Surrogate-model predictions

compound	theory	remark	W_sep [J/m²]
In(101) deposited on LaOBr(001)	estimated r2SCAN+rVV10	this method failed a lab check: a work of adhesion's change between two substrates	0.25
monoclinic YTaO4(001) on cubic MgS(100)	estimated r2SCAN+rVV10	-	1.51
orthorhombic HfSi2(021) on cubic AlAs(110)	estimated r2SCAN+rVV10	this method failed a lab check: work of separation	1.21
cubic LaRu2(100) on cubic Ti2C(100)	estimated r2SCAN+rVV10	-	3.56
cubic SrPd2(100) on tetragonal YSi2(001)	estimated r2SCAN+rVV10	-	3.15
hexagonal HfB2(11-20) on tetragonal PtS(101)	estimated r2SCAN+rVV10	this method failed a lab check: work of separation	2.7
Tl(0001) on SrF2(110) (fluorite structure)	estimated r2SCAN+rVV10	this method failed a lab check: a work of adhesion's change between two substrates	0.34
hexagonal InN(0001)A on rhombohedral Sb2TeSe2(0001)	estimated r2SCAN+rVV10	-	0.77
pyrite-type PdSb2(111) on trigonal CaMg2Sb2(0001)	estimated r2SCAN+rVV10	this method failed a lab check: work of separation	1.65
In(101) deposited on MgWO4(010)	estimated r2SCAN+rVV10	this method failed a lab check: a work of adhesion's change between two substrates	0.38
R-3m PtCoO2(11-20) on F-43m AlSb(100)	estimated r2SCAN+rVV10	this method failed a lab check: work of separation	1.91
trigonal ZrTe2(0001) on cubic Li2Te(111)	estimated r2SCAN+rVV10	this method failed a lab check: work of separation	0.32
Im-3m Na(100) on Pm-3m NbIr3(110)	estimated r2SCAN+rVV10	-	2.01
cubic SrTl(110) on tetragonal TaP(101)	estimated r2SCAN+rVV10	-	1.88
Im-3m K(110) on P-1 Te3SeO8(001)	estimated r2SCAN+rVV10	this method failed a lab check: work of separation	0.92
bcc Cs(100) on cubic InP(100)	estimated r2SCAN+rVV10	this method failed a lab check: work of separation	0.91